Machine-learning estimates, not calculations

## Pm-3m ZrIr3(111) on I4/mmm NbPd3(112)
ML-predicted r2SCAN+rVV10 results
ideal work of separation: 5.15 J/m2

## hexagonal NbN(10-10) on In(101)
ML-predicted r2SCAN+rVV10 results
ideal work of separation: 1.09 J/m2

## FePt(001) on Co2MnSi(111)
ML-predicted r2SCAN+rVV10 results
ideal work of separation: 4.84 J/m2

## PtSb(10-11) on PaIr3(100)
ML-predicted r2SCAN+rVV10 results
ideal work of separation: 3.12 J/m2

## C2/m Pt3Si(10-1) on Pm-3m Ti3AlN(110)
ML-predicted r2SCAN+rVV10 results
ideal work of separation: 5.15 J/m2

## IrGe4(10-10) on hexagonal GaN(10-10)
ML-predicted r2SCAN+rVV10 results
remark: this method failed a lab check: work of separation
ideal work of separation: 1.76 J/m2

## thortveitite-type Y2Si2O7(111) covered by Mo(110)
ML-predicted r2SCAN+rVV10 results
remark: this method failed a lab check: a work of adhesion's change between two substrates
ideal work of separation: 1.23 J/m2

## NbSe2(0001) on PbS(110)
ML-predicted r2SCAN+rVV10 results
remark: this method failed a lab check: work of separation
ideal work of separation: 0.51 J/m2

## tungsten carbide-type MoC(10−10) covered by Ni(111)
ML-predicted r2SCAN+rVV10 results
remark: this method has passed no lab check, and failed one on pairs that react
ideal work of separation: 4.78 J/m2

## Sb2Te(0001) on Zr5Te4(100)
ML-predicted r2SCAN+rVV10 results
ideal work of separation: 0.41 J/m2

## TiO2(101) (I41/amd) on PbSb2O6(10-11)
ML-predicted r2SCAN+rVV10 results
ideal work of separation: 1.12 J/m2

## BaMg2Bi2(10-11) on Tm2O2S(01-11)
ML-predicted r2SCAN+rVV10 results
ideal work of separation: 0.73 J/m2